Machine-learning estimates, not calculations

According to estimated HSE, Y on Hf's site next to interstitial Mn in monoclinic HfO2 [P21/c] (remark: shallow levels aren't counted) has a transition level above valence band (+2/+1) of 2.2 eV.

At the estimated HSE level, the C_O-Lu_Zr associate in monoclinic zirconium(IV) oxide (remark: shallow levels aren't counted) shows a transition level above valence band (+3/+2) of 2.88 eV.